Surrogate-model predictions (not first-principles results)

RaAsF in Cmcm, #63 by ML-r2SCAN+rVV10 => absorptive part of the interband relative permittivity at 1 eV 0.78